Estimates for ideal, clean interfaces

Within estimated r2SCAN+rVV10, I41/amd Sn(100) on I4/mmm In(110) is found to have a work of separation per unit area of 0.9 J m-2.
Within estimated r2SCAN+rVV10, a TiAl(101)/LiTaO$_{3}$(11−20) (lithium niobate structure) stack (remark: this method failed a lab check: a work of adhesion's change between two substrates) is found to have an interface separation energy of 2.08 J m-2.
CsCl-type NdCd(111) on hexagonal SrPd$_{5}$(11-21) was studied in estimated r2SCAN+rVV10, where its work of separation per unit area equals 3.31 J m-2.
Within estimated r2SCAN+rVV10, a Cr(110)/RuO$_{2}$(110) (rutile structure) stack (remark: this method has passed no lab check, and failed one on pairs that react) is found to have an interface separation energy of 4.23 J m-2.
Within estimated r2SCAN+rVV10, Na(110) on PtSi(210) (MnP structure) (remark: this method has passed no lab check, and failed one on pairs that react) is found to have an interface separation energy of 1.66 J m-2.
Within estimated r2SCAN+rVV10, Pm-3m ScPt3(110) on Pm-3m SrTl(100) is found to have a work of separation per unit area of 3.12 J m-2.
Within estimated r2SCAN+rVV10, Fm-3m YP(100) on Cmcm CaAg(010) is found to have a work of separation per unit area of 0.9 J m-2.
Within estimated r2SCAN+rVV10, monoclinic HfSe$_{3}$(10-1) on cubic Xe(110) is found to have a work of separation per unit area of 0.15 J m-2.
Within estimated r2SCAN+rVV10, cubic LaRh$_{2}$(100) on bcc K(111) is found to have a work of separation per unit area of 0.99 J m-2.
Within estimated r2SCAN+rVV10, cubic PbSe(110) on rhombohedral RbTbSe$_{2}$(10-14) is found to have a work of separation per unit area of 0.51 J m-2.
Within estimated r2SCAN+rVV10, a MAX-phase Zr2InN(0001)/rhombohedral RbLaS2(0001) stack (remark: this method failed a lab check: work of separation) is found to have a work of separation per unit area of 0.33 J m-2.
Within estimated r2SCAN+rVV10, hexagonal ZnS(0001)B on trigonal SnS$_{2}$(0001) is found to have a work of separation per unit area of 0.12 J m-2.
Within estimated r2SCAN+rVV10, monoclinic PbTi$_{3}$O$_{7}$(100) on cubic PbSe(110) is found to have a work of separation per unit area of 0.58 J m-2.
Within estimated r2SCAN+rVV10, TiAl(101) on Pd2Si(10−11) (Fe2P structure) (remark: this method has passed no lab check, and failed one on pairs that react) is found to have an interface separation energy of 3.2 J m-2.
Within estimated r2SCAN+rVV10, Imm2 Cu2SnTe3(010) on C2/m TiO(20-1) is found to have a work of separation per unit area of 1.57 J m-2.
hexagonal Ti$_{3}$Se$_{4}$(10-10) on TiSi$_{2}$(111) [Fddd] was studied in estimated r2SCAN+rVV10, where its work of separation per unit area equals 1.52 J m-2.
Within estimated r2SCAN+rVV10, rhombohedral BiFeO$_{3}$(11-20) on cubic ScPtSb(110) is found to have a work of separation per unit area of 1.85 J m-2.
CsCl-type NdZn(110) on fcc Cu(110) was studied in estimated r2SCAN+rVV10, where its work of separation per unit area equals 2.79 J m-2.
Within estimated r2SCAN+rVV10, cubic YB$_{12}$(111) on trigonal CaCd$_{2}$Sb$_{2}$(0001) (remark: this method failed a lab check: work of separation) is found to have a work of separation per unit area of 1.27 J m-2.
Within estimated r2SCAN+rVV10, cubic C(100) on tetragonal Sr$_{4}$As$_{2}$O(001) is found to have a work of separation per unit area of 0.95 J m-2.
hexagonal Re(10-11) on η′-Cu$_{6}$Sn$_{5}$(110) was studied in estimated r2SCAN+rVV10, where its work of separation per unit area equals 3.62 J m-2.
rhombohedral PdCoO$_{2}$(0001) on orthorhombic ScAlN$_{2}$(100) [wurtzite (11-20)] was studied in estimated r2SCAN+rVV10 (remark: this method failed a lab check: work of separation), where its work of separation per unit area equals 3.35 J m-2.
Within estimated r2SCAN+rVV10, P-4m2 CdZnTe2(001) [zincblende (100)] on P4/nmm BiOCl(001) is found to have a work of separation per unit area of 0.21 J m-2.
F-43m TaRuSb(110) on F-43m CdS(110) was studied in estimated r2SCAN+rVV10, where its work of separation per unit area equals 1.89 J m-2.
orthorhombic Cr$_{3}$C$_{2}$(001) on TiSi$_{2}$(001) [Cmcm] was studied in estimated r2SCAN+rVV10, where its work of separation per unit area equals 4.05 J m-2.
Within estimated r2SCAN+rVV10, hexagonal VB$_{2}$(10-12) on tetragonal Sr$_{2}$Nb$_{5}$O$_{9}$(001) is found to have a work of separation per unit area of 2.88 J m-2.
I4/mmm NbGa3(112) on Fm-3m Cu(111) was studied in estimated r2SCAN+rVV10, where its work of separation per unit area equals 2.96 J m-2.
Within estimated r2SCAN+rVV10, tetragonal Nb$_{4}$N$_{5}$(001) on tetragonal Hf$_{2}$Si(001) is found to have a work of separation per unit area of 3.85 J m-2.
Cmcm VB(111) on P63mc KSnAs(10-10) was studied in estimated r2SCAN+rVV10 (remark: this method failed a lab check: work of separation), where its work of separation per unit area equals 1.38 J m-2.
anti-PbCl2-type Cs$_{2}$S(001) on cubic ScF$_{3}$(100) was studied in estimated r2SCAN+rVV10, where its work of separation per unit area equals 0.36 J m-2.
Within estimated r2SCAN+rVV10, Fm-3m Ir2P(111) on Pnma SrY2O4(100) (remark: this method failed a lab check: work of separation) is found to have a work of separation per unit area of 1.02 J m-2.
Within estimated r2SCAN+rVV10, tetragonal Hf$_{2}$Ge(101) on hexagonal TaSi$_{2}$(0001) is found to have a work of separation per unit area of 3.51 J m-2.